Estimated by a model fitted to DFT

rutile GeO2 (P42/mnm), C on Ge's site next to Y on Ge's site by ML-hybrid DFT (HSE06) (remark: shallow levels aren't counted) -> donor level (0/+) above E_v 0.39 eV
HfO₄Si (I4₁/amd, tetragonal), B(Si)–La(Si) pair by ML-estimated hybrid DFT (HSE06) (remark: shallow levels aren't counted) -> donor level (0/+) above E_v 0.92 eV
polar orthorhombic HfO₂ (Pca2₁, orthorhombic), La(Hf)–Mnᵢ pair by ML-estimated hybrid DFT (HSE06) (remark: shallow levels aren't counted) -> transition level (4-/3-) above E_v 5.78 eV
cubic O₃Y₂ (Ia3̄, cubic), N(O)–Ta(Y) pair by estimated hybrid DFT (HSE06) (remark: shallow levels aren't counted) -> transition level (2+/4+) above E_v 1.19 eV
HfO₄Zr (Pc, monoclinic), As(O)–Crᵢ pair, an ordered alloy by estimated hybrid DFT (HSE06) (remark: shallow levels aren't counted) -> donor level (0/+) above E_v 3.28 eV
4H-SiC (P63mc), interstitial Cr next to interstitial H by surrogate hybrid DFT (HSE06) (remark: shallow levels aren't counted) -> triple donor level (2+/3+) above E_v 0.3 eV
α-Al2O3 (R-3c), Hf on Al's site next to Na on Al's site by ML-estimated hybrid DFT (HSE06) (remark: shallow levels aren't counted) -> double acceptor level (2-/-) above E_v 7.68 eV
B1 MgO, Sb(Mg)–Zn(Mg) pair by estimated hybrid DFT (HSE06) (remark: shallow levels aren't counted) -> double donor level (+/2+) above E_v 2.99 eV
CuAu-I ordered InGaAs2 (P-4m2), Be on Ga's site next to Na on In's site, an ordered alloy by ML-estimated hybrid DFT (HSE06) (remark: shallow levels aren't counted) -> double acceptor level (2-/-) above E_v 0.31 eV
hexagonal La₂O₃, Ca(La)–Hf(La) pair by ML-estimated hybrid DFT (HSE06) (remark: shallow levels aren't counted) -> donor level (0/+) above E_v 0.65 eV
α-CaF₂, Al(Ca)–Oᵢ pair by estimated hybrid DFT (HSE06) (remark: shallow levels aren't counted) -> acceptor level (-/0) above E_v 4.16 eV
low quartz (O₂Si), Re(Si)–Naᵢ pair by ML-estimated hybrid DFT (HSE06) (remark: shallow levels aren't counted) -> double donor level (+/2+) above E_v 3.06 eV
monoclinic ZrO2 (P21/c), Sr on Zr's site next to a vacancy of Zr by surrogate hybrid DFT (HSE06) (remark: shallow levels aren't counted) -> transition level (6-/4-) above E_v 2.79 eV
ZrSiO4 (I41/amd), Se on O's site next to Sn on Si's site by surrogate hybrid DFT (HSE06) (remark: shallow levels aren't counted) -> donor level (0/+) above E_v 1.54 eV
cubic AsGa, Re(Ga)–Sn(Ga) pair by ML-hybrid DFT (HSE06) (remark: shallow levels aren't counted) -> donor level (0/+) above E_v 1.02 eV
GaInO4Zn (P2/m), B at the Zn position complexed with B at the Ga position, ordered alloy phase by surrogate hybrid DFT (HSE06) (remark: shallow levels aren't counted) -> double donor level (+/2+) above E_v 0.14 eV
beta-Ga₂O₃, K(Ga)–Hᵢ pair by ML-estimated hybrid DFT (HSE06) (remark: shallow levels aren't counted) -> double donor level (+/2+) above E_v 0.36 eV
wurtzite GaN (P63mc), F on N's site next to Zr on Ga's site by ML-estimated hybrid DFT (HSE06) (remark: shallow levels aren't counted) -> transition level (+/3+) above E_v 1.89 eV
beta-N₄Si₃, K(Si)–Re(Si) pair by ML-predicted hybrid DFT (HSE06) (remark: shallow levels aren't counted) -> transition level (4-/3-) above E_v 5.58 eV
2H-AlN, Ag(Al)–Mnᵢ pair by ML-hybrid DFT (HSE06) (remark: shallow levels aren't counted) -> triple donor level (2+/3+) above E_v 0.54 eV
diamond-cubic Ge, Clᵢ–Cuᵢ pair by estimated hybrid DFT (HSE06) (remark: shallow levels aren't counted) -> donor level (0/+) above E_v 0.55 eV
BN (F4̄3m, cubic), Mg(B)–Sr(B) pair by surrogate hybrid DFT (HSE06) (remark: shallow levels aren't counted) -> double acceptor level (2-/-) above E_v 2.9 eV
wurtzite OZn, Mo(Zn)–Naᵢ pair by estimated hybrid DFT (HSE06) (remark: shallow levels aren't counted) -> double donor level (+/2+) above E_v 2.2 eV
wurtzite BeO (P6₃mc, hexagonal), Cu(Be)–Cu(Be) pair by estimated hybrid DFT (HSE06) (remark: shallow levels aren't counted) -> acceptor level (-/0) above E_v 3.84 eV
2H-Se₂W, Al(W)–Mo(W) pair by ML-predicted hybrid DFT (HSE06) (remark: shallow levels aren't counted) -> acceptor level (-/0) above E_v 0.24 eV